Estimated by a model fitted to DFT

{"formula": "4H-SiC", "case": "Sb on the C site beside N replacing a C atom", "xc": "ML-predicted HSE06", "energy lowering upon pairing, N_C(+1) + Sb_C(+1) + 2 e⁻ → N_C–Sb_C(0) [eV]": 0.56}
{"formula": "monoclinic ZrO2", "case": "Ga_Zr-In_Zr pair", "xc": "ML-predicted HSE06", "complex binding energy for total charge 0 [eV]": 1.36}
{"formula": "wurtzite GaN", "case": "S_N-Te_N pair", "xc": "ML-HSE06", "neutral binding energy [eV]": -0.39}
{"formula": "rutile (TiO2)", "case": "nearest-neighbor pair of Sn on the Ti site and Re replacing a Ti atom", "xc": "ML-predicted HSE06", "binding energy for Re_Ti(-1) + Sn_Ti(0) → Re_Ti–Sn_Ti(-1) [eV]": -0.05}
{"formula": "hafnon, HfSiO4", "case": "1NN complex of substitutional Mo on the Si site with the Zn_Si substitutional defect", "xc": "ML-predicted HSE06", "binding energy (positive if they attract) (Mo_Si(-1) + Zn_Si(-2) → Mo_Si–Zn_Si(-3)) [eV]": -0.48}
{"formula": "hexagonal BN", "case": "nearest-neighbor pair of a Co atom at an interstitial site and P replacing a N atom", "xc": "ML-estimated HSE06", "binding energy (attraction positive) for P_N(0) + Co_i(+1) → P_N–Co_i(+1) [eV]": 0.66}
{"formula": "monoclinic HfO2", "case": "substitutional Fe on the Hf site and Sc substituting for Hf on neighbouring sites", "xc": "estimated HSE06", "neutral binding energy [eV]": 0.56}
{"formula": "bixbyite In2O3", "sg": "Ia-3", "case": "B on In's site next to interstitial vanadium (V, which isn't a vacancy)", "xc": "ML-HSE06", "pairing energy (B_In⁰ + vanadiumᵢ⁺¹ → (B_In–vanadiumᵢ)⁺¹, isolated defects minus complex) [eV]": 1.27}
{"formula": "Hf0.5Zr0.5O2 in hafnia's polar orthorhombic form, with Hf and Zr in alternate (001) planes", "case": "Ca_Hf-H_i pair", "xc": "surrogate HSE06", "defect-pair binding energy for Ca_Hf(0) + H_i(+1) → Ca_Hf–H_i(+1) [eV]": 0.32}
{"formula": "β-Ga2O3", "case": "interstitial H next to interstitial Na", "xc": "ML-HSE06", "neutral complex dissociation energy [eV]": 0.01}
{"formula": "wurtzite AlN", "sg": "P63mc", "case": "O occupying one N site immediately neighbouring one Te atom in place of a host N atom", "xc": "surrogate HSE06", "charge-conserving binding energy for O_N(+1) + Te_N(+1) → O_N–Te_N(+2) [eV]": -0.27}
{"formula": "α-quartz GeO2", "case": "Br_O-Sr_Ge pair", "xc": "ML-estimated HSE06", "pair binding energy (Br_O(+1) + Sr_Ge(-1) → Br_O–Sr_Ge(0)) [eV]": 2.03}
{"formula": "θ-Al2O3", "case": "As atom occupying an O site paired with Fe replacing an Al atom", "xc": "ML-predicted HSE06", "binding energy for all-neutral constituents [eV]": 1.13}
{"formula": "zircon, ZrSiO4", "case": "As on Si's site next to Ca on Si's site", "xc": "estimated HSE06", "binding energy (positive if they attract) (Fermi level at the valence band's top) [eV]": -0.25}
{"formula": "diamond cubic Si", "case": "interstitial Li next to interstitial N", "xc": "ML-predicted HSE06", "binding energy with the Fermi level at mid-gap [eV]": 1.08}
{"formula": "α-quartz SiO2", "case": "1NN complex of an interstitial Cr atom with interstitial Na", "xc": "ML-estimated HSE06", "binding energy associated with Cr_i(+2) + Na_i(+1) → Cr_i–Na_i(+3) [eV]": -1.62}